Surrogate-model predictions

ML-r2SCAN+rVV10 run on Pm-3m YbIn(110) on Pm-3m Ti3AlC(110) finished: work of separation W_sep = 2.92 J/m²
ML-r2SCAN+rVV10 run on tetragonal PrOI (001) deposited on tetragonal MgH2 (100) finished: work of separation W_sep = 0.1 J/m²
ML-r2SCAN+rVV10 run on interface between Pt (001) and rock salt-structured TaC (110) (remark: this method has passed no lab check, and failed one on pairs that react) finished: work of separation W_sep = 4.96 J/m²
ML-r2SCAN+rVV10 run on hexagonal Pt2Si3 (0001) deposited on trigonal Ti6O (0001) finished: work of separation W_sep = 4.24 J/m²